Compound; Space group; Theory; Result
Cs3SnSb3; Cm; ML-r2SCAN+rVV10; bulk modulus (K) 13 GPa
monoclinic CaReO4Br; C2/m, #12; ML-r2SCAN + spin-orbit coupling; spin-splitting coefficient α_CB 0.0000 eV Å
MnH3CoK3O7P2; P21/m; ML-r2SCAN+rVV10; elastic tensor component C33 75 GPa
Se14H12F3WO4; P-1; ML-r2SCAN+rVV10; effective hole mass for density of states calculations 6.3 m_e
trigonal CeInI6; P-31m, #162; ML-r2SCAN+U+rVV10; energy separation to the next conduction band of the same spin 0.20 eV
Ti2InN(0001) on HgCdO2(100); -; ML-r2SCAN+rVV10; shortest interfacial contact distance 1.93 Å
tetragonal Li3Nb6O11; I4mm, #107; ML-r2SCAN; interband part of Im ε(ω) at a photon energy of 5 eV 4.67
Rb3Li4Mg3AgO8; C2/m; ML-r2SCAN; estimated lowest direct energy gap with spin–orbit effects 1.34 eV